Output of a DFT surrogate for real and hypothetical materials (not calculations):

According to ML-DFT-r2SCAN, Pb2YTaO6 (C2/c) (at 300 K) has an isochoric heat capacity of 2.36 MJ/(m³ K).
At the ML-DFT-r2SCAN level, U6Zn2CdTe3O18 (C2, No. 5) (temp. 300 K) shows an isochoric heat capacity of 2.23 MJ/(m³ K).